PdGe₁₁O₂₄ (P1, triclinic) (at 300 K) was studied in ML-r²SCAN, where its isotope-pure lattice thermal conductivity (LTC) equals 20.1 W/(m·K).

Within ML-r2SCAN+rVV10, MgZnSn₂As₄ (I4̄, tetragonal) (at 300 K) is found to have an isotope-pure lattice thermal conductivity (LTC) of 12.9 W/(m·K).

Within ML-r²SCAN, Cs₃Ca₃Er₃B₄O₁₅ (Pmm2, orthorhombic) (temperature: 300) is found to have an average LTC at 300 K excluding isotope scattering, from r2SCAN Boltzmann transport calculations of 1.66 W/(m·K).

Within ML-r²SCAN, Sr₂Sb₂O₂S₃ (C2/m, monoclinic) is found to have an average LTC at 300 K excluding isotope scattering, from r2SCAN Boltzmann transport calculations of 1.59 W/(m·K).

Within ML-r²SCAN, CaSiTeO₆ (P312, trigonal) (at 300 K) is found to have an isotope-pure lattice thermal conductivity (LTC) of 14.2 W/(m·K).

Within ML-r2SCAN+rVV10, CdHg3As6S14 (P1) (at 300 K) is found to have an isotope-pure lattice thermal conductivity (LTC) of 0.61 W/(m·K).

Cs4TlPb2IO6 (P21) (temperature: 300) was studied in ML-r²SCAN, where its average LTC at 300 K excluding isotope scattering, from r2SCAN Boltzmann transport calculations equals 0.44 W/(m·K).

CdGe2 (I4122) (at 300 K) was studied in ML-r2SCAN+rVV10, where its isotope-pure lattice thermal conductivity (LTC) equals 2.99 W/(m·K).